Surrogate-model predictions

fcc Al(110)/hexagonal Dy(0001); ML-r²SCAN+rVV10; work of separation 2.5 J/m^2
monoclinic HfO2(11-1)/orthorhombic RbO(011); ML-r²SCAN+rVV10; work of separation 0.4 J/m^2